Estimates for ideal, clean interfaces

1. Tl(0001) on top of Si-terminated V<sub>3</sub>Si(111) (A15 structure): estimated r²SCAN+rVV10 (remark: this method has passed no lab check, and failed one on pairs that react) ideal work of separation (W<sub>sep</sub>) 1.8 J m⁻²
2. tetragonal TaO<sub>2</sub>(100)/SiO<sub>2</sub>(101) [P4<sub>1</sub>2<sub>1</sub>2]: estimated r²SCAN+rVV10 (remark: this method failed a lab check: work of separation) separation work 2.8 J m⁻²
3. cubic FeRh(100)/cubic KCl(100): estimated r²SCAN+rVV10 (remark: this method failed a lab check: work of separation) separation work 0.7 J m⁻²
4. cubic TiIr<sub>3</sub>(110)/fluorite CaF<sub>2</sub>(110): estimated r²SCAN+rVV10 (remark: this method failed a lab check: work of separation) separation work 1.2 J m⁻²
5. P6/mmm TaB2(0001) on P4/nmm CuMnAs(001): estimated r²SCAN+rVV10 separation work 4.5 J m⁻²
6. hexagonal Y<sub>5</sub>Ge<sub>3</sub>(10-10)/hexagonal MgB<sub>2</sub>(10-11): estimated r²SCAN+rVV10 separation work 2.7 J m⁻²
7. Ca(001) on top of SrF<sub>2</sub>(110) (fluorite structure): estimated r²SCAN+rVV10 (remark: this method failed a lab check: a work of adhesion's change between two substrates) ideal work of separation (W<sub>sep</sub>) 0.5 J m⁻²
8. trigonal Te(10-10)/zircon-type ZrSiO<sub>4</sub>(110): estimated r²SCAN+rVV10 separation work 0.3 J m⁻²